Crystal  Space group  Case  Theory  Remark  Result
CdGeP2  R3  -  ML-r²SCANh  -  electronic part of the relative permittivity (ε$_{el}$) 10.3
β-Ga$_{2}$O$_{3}$ (001) contacted by PtIn$_{2}$  -  -  ML-r²SCAN with HSE06 band edges  this method failed a lab check  E$_{c}$ − E$_{F}$ at the interface 0.98 eV
Tl (0001)/monoclinic tungsten trioxide-type WO$_{3}$ (001) stack  -  -  ML-r²SCAN+rVV10 with HSE06 band edges  -  E$_{c}$ − E$_{F}$ at the interface 0.28 eV
hafnium  P6$_{3}$/mmc  isolated Co impurity  ML-r2SCAN  -  enthalpy of dissolution of the solute from its elemental form 1.07 eV
Al1 Ta1 Ti1(20$\bar{2}$1) surface  P6$_{3}$/mmc  -  an ML model of the study of adsorption in HSE06 (starting from r²SCAN's structures)  -  energy of chlorine adsorption with the Heyd–Scuseria–Ernzerhof (HSE06) functional -2.58 eV
C$_{13}$H$_{13}$NO  P$\bar{1}$  -  ML-r²SCAN+rVV10  without LO-TO splitting  highest phonon wavenumber at q = 0 (without LO–TO splitting) 3222 cm^-1
amorphous Al70Ba30 oxynitride with 33% N  -  -  ML-r2SCAN  a learned potential made the glass  static k value 11.8
amorphous Si0.9B0.1O1.95 on 4H-SiC  -  -  ML-r²SCAN with hybrid band edges  a learned potential made the glass; this method failed a lab check  conduction-edge offset (barrier for electrons) 3.19 eV
melt-quenched amorphous Ge$_{63}$Te$_{37}$  -  -  ML-r²SCAN+rVV10  a learned potential made the glass  formation energy per atom (E$_{form}$) 0.12 eV per atom
a-Co$_{72}$Hf$_{23}$Zr$_{5}$  -  -  ML-r2SCAN  a learned potential made the glass  formation energy per atom (E$_{form}$) -0.10 eV per atom
Al (111) (Fm$\bar{3}$m)/Ag$_{2}$ZnSnS$_{4}$ (001) (I$\bar{4}$2m) Schottky contact  -  -  ML-r²SCAN+rVV10 with HSE06 band edges  this method failed a lab check  E$_{c}$ − E$_{F}$ at the interface 0.22 eV
monolayer BiOI contacted by PdTe$_{2}$  -  -  ML-r²SCAN+rVV10  -  ideal work of separation (unrelaxed) 0.23 J/m²
Mg7 O16 Os1 Ru3  Fd$\bar{3}$m  Mg vacancy hopping, ion charge: 2, path: the easiest  ML-HSE06 on a learned potential's paths  -  E$_{mig}$ 1.11 eV
Co1 Ga2 S6 Y1  C2/c  -  ML-r²SCAN+U  -  formation energy from the elements -1.06 eV per atom
Li6LaAs3  R-3m  -  ML-r2SCAN  without LO-TO splitting  highest phonon wavenumber at q = 0 (without LO–TO splitting) 427 cm^-1
Al1 B6 Mg1 Zr1  Pbam  -  ML-r2SCAN  -  predicted energy gap 0.00 eV